ML-HSE06 gives BaCaLaBiO6 (P21) a predicted energy band gap of 3.93 eV.

ML-GW (G0W0 from r2SCAN) gives CaZrN₂ (P4/nmm) a predicted energy band gap of 2.26 eV.

ML-HSE06 gives Cs₃Rb₃I₄F₂ (Amm2) a predicted energy band gap of 4.92 eV.

ML-HSE06 gives Zn₃NiSn₄Ta₁₆O₄₈ (P1) a predicted energy band gap of 2.89 eV.